Estimated by a model fitted to DFT

ML-r2SCAN+rVV10 run on film of NiSi(001) on Ru4Si3(010) finished: work of separation = 3.38 J/m²
ML-r2SCAN+rVV10 run on film of NbFeSb(110) on InP(110) finished: work of separation = 2.47 J/m²
ML-r2SCAN+rVV10 run on film of MgPd(110) on Mg(10-11) finished: work of separation = 1.95 J/m²
ML-r2SCAN+rVV10 run on film of SrTl(110) on MgV2O6(001) (remark: this method failed a lab check: work of separation) finished: work of separation = 1.26 J/m²
ML-r2SCAN+rVV10 run on film of LiH(100) on SiSe2(110) finished: work of separation = 0.23 J/m²
ML-r2SCAN+rVV10 run on film of ScAlN2(110) [wurtzite (10-10)] on MnF2(110) finished: work of separation = 1.64 J/m²
ML-r2SCAN+rVV10 run on film of ZrGe(010) on PtCoO2(0001) finished: work of separation = 5.39 J/m²
ML-r2SCAN+rVV10 run on film of Ho(10-10) on Ir(111) finished: work of separation = 4.84 J/m²
ML-r2SCAN+rVV10 run on film of Sb2S3(100) on BaAu2P4(111) finished: work of separation = 0.85 J/m²
ML-r2SCAN+rVV10 run on Fm-3m Co2MnSi(111) on I4/mmm TiAl3(112) finished: work of separation = 3.9 J/m²
ML-r2SCAN+rVV10 run on film of PdCoO2(0001) on ZnO(10-10) (remark: this method failed a lab check: work of separation) finished: work of separation = 2.38 J/m²
ML-r2SCAN+rVV10 run on film of TiGe2(111) on Ta2O5(111) (remark: this method failed a lab check: work of separation) finished: work of separation = 0.7 J/m²
ML-r2SCAN+rVV10 run on film of Pt(100) on monoclinic MoO2(100) finished: work of separation = 2.09 J/m²
ML-r2SCAN+rVV10 run on film of SmRh(100) on SrZn2P2(0001) (remark: this method failed a lab check: work of separation) finished: work of separation = 2.57 J/m²
ML-r2SCAN+rVV10 run on film of TiAlN2(001) [rock salt (100)] on TaB(001) finished: work of separation = 3.82 J/m²
ML-r2SCAN+rVV10 run on film of TiO2(112) (I41/amd) on BiOBr(001) finished: work of separation = 0.32 J/m²
ML-r2SCAN+rVV10 run on film of CuGaSe2(110) on PbTi3O7(100) finished: work of separation = 0.66 J/m²
ML-r2SCAN+rVV10 run on film of Nb3Si2(110) on CaSb2O6(11-20) (remark: this method failed a lab check: work of separation) finished: work of separation = 3.88 J/m²
ML-r2SCAN+rVV10 run on film of Cd(0001) on NiAl(111) finished: work of separation = 2.29 J/m²
ML-r2SCAN+rVV10 run on Mo(110) on CoSi2(110) (fluorite structure) (remark: this method has passed no lab check, and failed one on pairs that react) finished: work of separation = 4.4 J/m²
ML-r2SCAN+rVV10 run on film of NbO(100) on Ag3PS4(100) (remark: this method failed a lab check: work of separation) finished: work of separation = 2.46 J/m²
ML-r2SCAN+rVV10 run on Rh(001) in contact with MgO(110) (remark: this method failed a lab check: a work of adhesion's change between two substrates) finished: work of separation = 2.12 J/m²
ML-r2SCAN+rVV10 run on film of YCuS2(001) on K2PdCl4(100) finished: work of separation = 0.26 J/m²
ML-r2SCAN+rVV10 run on Pnma HfSi(210) on Fm-3m BaSe(100) (remark: this method failed a lab check: work of separation) finished: work of separation = 0.74 J/m²
ML-r2SCAN+rVV10 run on film of TiGa3(112) on Ru(0001) finished: work of separation = 4 J/m²
ML-r2SCAN+rVV10 run on film of TaGe2(0001) on NbB(001) finished: work of separation = 3.93 J/m²
ML-r2SCAN+rVV10 run on film of ZrW2(110) on Nb3Te(110) finished: work of separation = 7 J/m²
ML-r2SCAN+rVV10 run on P21/c Sr2B2O5(101) on R-3c NdAlO3(10-14) finished: work of separation = 1.03 J/m²
ML-r2SCAN+rVV10 run on film of MgAg(100) on Cd2GeAs4(001) (remark: this method failed a lab check: work of separation) finished: work of separation = 1.09 J/m²
ML-r2SCAN+rVV10 run on film of CuGaSe2(110) on tetragonal GeO2(110) finished: work of separation = 0.38 J/m²
ML-r2SCAN+rVV10 run on film of Li2S(110) on Nd2S3(101) finished: work of separation = 0.67 J/m²
ML-r2SCAN+rVV10 run on film of ThN(111) on CdTe(111)B (remark: this method failed a lab check: work of separation) finished: work of separation = 1.76 J/m²